Estimates from a network trained on simulations

Sr2BeF6 (space group P-3) by ML-r²SCAN => G-modulus 32.9 GPa